compound; symmetry; system; theory; remark; result
Si0.93La0.07O1.357N0.405 glass; -; -; ML-r2SCAN; a learned potential made the glass; energy of formation per atom -2.46 eV/atom
Fe2C7O7S2; Pnma; Fe/S site exchange, charge: 0; ML-r2SCAN; -; formation energy of a close antisite pair 3.69 eV
Al5GeP4; R3m; (11-20) surface; ML-RPBE; -; DFT-RPBE adsorption energy E_ads of N 0.03 eV
Sb23Te77 glass; -; -; an ML model of a learned potential; -; density 6.09 g/cc
Al2SiO5; Pmmn; -; ML-r2SCANh; without LO-TO splitting; highest Γ-point phonon frequency 1126 cm^-1
strontium sulfide Sr4S3; R-3m; -; ML-r2SCAN+rVV10, from the Fermi surface; -; mean plasma energy ħω_p 1.20 eV
PdSn4 contact on Si(001), with segregated F; -; -; ML-r2SCAN with HSE06 band edges; this method failed a lab check; electron Schottky barrier 0.61 eV
CuZn(110) on SrMoO4(001) (scheelite structure); -; -; ML-r2SCAN+rVV10 with HSE06 band edges; -; electron Schottky barrier 0.94 eV
Cd5SeS4; I-4m2; (1110) surface, from the bulk band edges; ML-HSE06; -; ionization potential (IP) 6.52 eV
palladium rhodium germanide PdRh2Ge9; Immm; -; ML-r2SCAN; -; shear modulus of elasticity 40.8 GPa
amorphous Mo74Ta26 oxide; -; -; ML-r2SCAN with HSE06's shift; "a learned potential made the glass; this method failed a lab check"; predicted band gap energy by the Tauc method 3.96 eV
Na4TiGeO6; C2/c; -; ML-r2SCAN; -; static dielectric constant 12.3
LiLaMg3CdSe6; P63mc; -; ML-HSE06; -; predicted band gap E_g 2.76 eV
Nb-In compound Nb8In; I4/mmm; (001) surface plane; ML-PBEsol; -; work function φ 4.02 eV
BeAlO(PO4); C2/m; -; ML-r2SCAN; -; electron band mass 0.52 m0
MgTe/Zn0.0625Cd0.9375Se on GaSb(110); -; -; ML-HSE06 + spin-orbit coupling; this method failed a lab check; valence band offset of MgTe with respect to Zn0.0625Cd0.9375Se 0.31 eV
orthorhombic RuP2(010)/orthorhombic InS(101) interface; -; -; ML-r2SCAN+rVV10 with HSE06 band edges; -; valence band offset of RuP2 with respect to InS 0.06 eV
cadmium vanadium oxide CdV2O6; C2/m; -; ML-r2SCAN; -; shear modulus of elasticity 39.9 GPa
Li2Ti3Pd2SSn3; I4mm; -; ML-HSEsol; -; E_form -0.71 eV/atom
Re in Ta at 550 K; -; -; ML-r2SCAN; -; GB segregation free energy -0.15 eV
Sc-Pd-Zn compound ScPd2Zn3; P6/mmm; -; ML-r2SCAN; -; ρ(300 K) 19.3 μΩ·cm
AgBi2Se3Cl; P21/m; point defect O_Cl; ML-r2SCAN+rVV10 with HSE06 band edges; further charges may be stable; (0/-) level relative to the valence band maximum 0.00 eV
zirconium molybdenum oxide ZrMoO4; Cm; at 300 K; ML-r2SCAN; -; k_L (no isotope scattering) 17.3 W m⁻¹ K⁻¹
P; P-1; point defect O_P; ML-r2SCAN+rVV10 with HSE06 band edges; further charges may be stable; (+/0) level relative to the valence band maximum 0.35 eV